Estimated by a model fitted to DFT

the Si3N4(10−10) (α-silicon nitride type)/CuZn(110) interface was studied in ML-predicted r2SCAN+rVV10 (remark: this method failed its lab check), where its ideal work of separation (W_sep) equals 2.1 J/m2. Within ML-predicted r2SCAN+rVV10, hexagonal Sr(10-11) on tetragonal LaCuOSe(100) (remark: this method failed a lab check: work of separation) is found to have a separation work of 1.12 J/m2. hexagonal Sc5Ge3(10-10) on spinel Mg2GeO4(110) was studied in ML-predicted r2SCAN+rVV10 (remark: this method failed a lab check: work of separation), where its separation work equals 3.32 J/m2. Rh(111) on TaB(101) (CrB structure) was studied in ML-predicted r2SCAN+rVV10 (remark: this method has passed no lab check, and failed one on pairs that react), where its ideal work of separation (W_sep) equals 4.73 J/m2. orthorhombic PtSi(100) on orthorhombic Nb2C(100) was studied in ML-predicted r2SCAN+rVV10, where its separation work equals 3.67 J/m2. the Hf-terminated orthorhombic perovskite-structured SrHfO3(010)/TiN(001) interface was studied in ML-predicted r2SCAN+rVV10 (remark: this method failed a lab check: a work of adhesion's change between two substrates), where its ideal work of separation (W_sep) equals 2.43 J/m2. the cubic perovskite-structured SrMoO3(110)/Ca(001) interface was studied in ML-predicted r2SCAN+rVV10 (remark: this method has passed no lab check, and failed one on pairs that react), where its ideal work of separation (W_sep) equals 1.68 J/m2. Within ML-predicted r2SCAN+rVV10, orthorhombic SrSn(001) on tetragonal FePt(100) is found to have a separation work of 2.33 J/m2. Within ML-predicted r2SCAN+rVV10, cubic TiW(100) [bcc (100)] on orthorhombic RuB2(001) is found to have a separation work of 4.47 J/m2. tetragonal TiAl3(112) on α-CdP2(100) was studied in ML-predicted r2SCAN+rVV10 (remark: this method failed a lab check: work of separation), where its separation work equals 1.56 J/m2. P4/mmm BaNb4O6(001) on P63/mmc YCuO2(11-22) was studied in ML-predicted r2SCAN+rVV10 (remark: this method failed a lab check: work of separation), where its separation work equals 1.48 J/m2. Within ML-predicted r2SCAN+rVV10, tetragonal NbP(001) on anti-ThCr2Si2-type La2BiO2(103) is found to have a separation work of 2.35 J/m2.